MgPd4Cr3 in R3 was studied in ML-r²SCAN, where its lowest plasmon energy ħω_pl equals 10.2 eV.

tetragonal Ra2Pr2O5 in P4/mmm was studied in ML-r²SCAN, where its m* of holes parallel to the (001) plane equals 1.24 m_e.

Within ML-r2SCAN+rVV10, EuOCl in P4/nmm is found to have a spin polarisation of the current of 100 %.

K2Rb3BrO6 in C2/m was studied in ML-r2SCAN shifted to the HSE06 gap, where its optical anisotropy Δn in the long-wavelength limit equals 0.0177.